Estimates for ideal, clean interfaces

According to ML-r2SCAN+rVV10, the cubic CoAl(100)/trigonal MgAl2C2(0001) interface (remark: this method failed a lab check: work of separation) has a work per unit area to separate the interface into two free surfaces of 4.3 J m⁻².

At the ML-r2SCAN+rVV10 level, the tetragonal Sn(101)/orthorhombic SnS(100) interface (remark: this method failed a lab check: work of separation) shows a work per unit area to separate the interface into two free surfaces of 0.5 J m⁻².